A fitted model's guesses for possibly hypothetical materials:

ML-r2SCAN run on tetragonal Pd₄Ga₂InSn (space group P4/mmm) finished: elastic modulus c11 = 181 GPa
ML-r2SCAN run on hexagonal YAg₂Ir₃ (space group P6/mmm) finished: elastic modulus c11 = 279 GPa
ML-r2SCAN run on Ti3Al2SnAu6 (space group P-3m1) finished: elastic modulus c11 = 190 GPa
ML-r2SCAN run on CNbCu2Sn4 (space group P4mm) finished: elastic modulus c11 = 178 GPa
ML-r2SCAN run on CaSn5O11 (space group Cmcm) finished: elastic modulus c11 = 298 GPa
ML-r2SCAN+rVV10 run on trigonal SnY₂As₃ (space group P-3m1) finished: elastic modulus c11 = 126 GPa
ML-r2SCAN run on monoclinic Ir₃Zn₂Al₂ (space group C2/m) finished: elastic modulus c11 = 288 GPa
ML-r2SCAN run on Nb2CoAl3 (space group R-3m) finished: elastic modulus c11 = 317 GPa